Machine-learning estimates, not calculations

cubic strontium zirconate (100) with a cubic zinc selenide (100) overlayer; estimated r²SCAN+rVV10; work of interfacial separation 1.18 J m⁻²
yttrium(0001) on top of N-terminated ditantalum nitride (0001); estimated r²SCAN+rVV10 (remark: this method has passed no lab check, and failed one on pairs that react); work of separation (WoS) 3.88 J m⁻²
cubic barium stannate (100) with a D022 NbGa3(001) overlayer; estimated r²SCAN+rVV10 (remark: this method failed a lab check: work of separation); work of interfacial separation 1.89 J m⁻²
rhombohedral molybdenum diboride (10-11) with an α2-Ti3Al(10-10) overlayer; estimated r²SCAN+rVV10; work of interfacial separation 5.54 J m⁻²
rhombohedral copper aluminum oxide (01-12) with a tetragonal PdHg(101) overlayer; estimated r²SCAN+rVV10 (remark: this method failed a lab check: work of separation); work of interfacial separation 0.79 J m⁻²
I-4 Ni3P(100) on R32 Ni3S2(10-11); estimated r²SCAN+rVV10; work of interfacial separation 2.22 J m⁻²
rhombohedral Ge4As2Te7(0001) with a bcc vanadium(110) overlayer; estimated r²SCAN+rVV10 (remark: this method failed a lab check: work of separation); work of interfacial separation 2.26 J m⁻²
γ-Sr2GeSe4(010) with a cubic bismuth stannate (110) overlayer; estimated r²SCAN+rVV10; work of interfacial separation 0.86 J m⁻²
Pnma Sn2S3(001) on C2/c SrAl4O7(100); estimated r²SCAN+rVV10; work of interfacial separation 0.49 J m⁻²
hexagonal Mo2GaC(0001) with a hexagonal La10Si8O3(10-10) overlayer; estimated r²SCAN+rVV10; work of interfacial separation 3.37 J m⁻²
iron(110) on top of Mo-terminated strontium molybdate(IV) (001); estimated r²SCAN+rVV10 (remark: this method has passed no lab check, and failed one on pairs that react); work of separation (WoS) 2.85 J m⁻²
trigonal SrMg2N2(0001) with a 4H silicon carbide (0001)B overlayer; estimated r²SCAN+rVV10; work of interfacial separation 2.76 J m⁻²
Sb(0001) on SrMoO4(001) (scheelite structure); estimated r²SCAN+rVV10 (remark: this method failed a lab check: a work of adhesion's change between two substrates); work of separation (WoS) 0.27 J m⁻²
orthorhombic distrontium germanide (100) with a cubic tantalum nitride (100) overlayer; estimated r²SCAN+rVV10 (remark: this method failed a lab check: work of separation); work of interfacial separation 0.76 J m⁻²
cubic zinc sulfide (100) with a cubic HoTl(100) overlayer; estimated r²SCAN+rVV10 (remark: this method failed a lab check: work of separation); work of interfacial separation 2.68 J m⁻²
orthorhombic BaAg2(011) with a tetragonal Nb3B2(100) overlayer; estimated r²SCAN+rVV10; work of interfacial separation 2 J m⁻²
tetragonal copper zinc germanium sulfide (110) with a cubic scandium monosulfide (100) overlayer; estimated r²SCAN+rVV10 (remark: this method failed a lab check: work of separation); work of interfacial separation 0.63 J m⁻²
cubic calcium selenide (100) with a CsCl-type PrCd(110) overlayer; estimated r²SCAN+rVV10 (remark: this method failed a lab check: work of separation); work of interfacial separation 0.69 J m⁻²
P63/mmc Hf2S(10-12) on P63/mmc PtSn(10-10); estimated r²SCAN+rVV10; work of interfacial separation 2.83 J m⁻²
fcc platinum(110) with a cubic ScPd3(100) overlayer; estimated r²SCAN+rVV10; work of interfacial separation 4.51 J m⁻²
cubic rubidium oxide (111) with a B27-TiB(210) overlayer; estimated r²SCAN+rVV10 (remark: this method failed a lab check: work of separation); work of interfacial separation 0.59 J m⁻²
B2 YAg(110) with a bcc sodium(110) overlayer; estimated r²SCAN+rVV10; work of interfacial separation 0.92 J m⁻²
Pnma PdSi(101) on Pm-3m LiTl(110); estimated r²SCAN+rVV10; work of interfacial separation 1.83 J m⁻²
I4/mmm ZrAl3(001) on I4/mmm KrF2(101); estimated r²SCAN+rVV10 (remark: this method failed a lab check: work of separation); work of interfacial separation 5.93 J m⁻²
Pm-3n Nb3Ge(111) on P6/mmm NbAu2(10-10); estimated r²SCAN+rVV10; work of interfacial separation 4.42 J m⁻²
orthorhombic Ca3GeO(121) with a L12 trinickel silicide (110) overlayer; estimated r²SCAN+rVV10 (remark: this method failed a lab check: work of separation); work of interfacial separation 2.62 J m⁻²
hexagonal Nb4AlC3(0001) with a monoclinic tantalum triselenide (10-1) overlayer; estimated r²SCAN+rVV10; work of interfacial separation 2.18 J m⁻²
Fm-3m TiN(100) on Fm-3m ZrN(100); estimated r²SCAN+rVV10; work of interfacial separation 1.3 J m⁻²
monoclinic CuAl(11-2) with a cubic cobalt monosilicide (110) overlayer; estimated r²SCAN+rVV10; work of interfacial separation 3.02 J m⁻²
palmierite-type Ba3P2O8(0001) with a tetragonal titanium diantimonide (110) overlayer; estimated r²SCAN+rVV10 (remark: this method failed a lab check: work of separation); work of interfacial separation 0.46 J m⁻²
cubic rhodium silicide (110) with a cubic lanthanum tristannide (100) overlayer; estimated r²SCAN+rVV10; work of interfacial separation 2.09 J m⁻²
cubic ytterbium(100) with a tetragonal copper dialuminide (211) overlayer; estimated r²SCAN+rVV10; work of interfacial separation 2.23 J m⁻²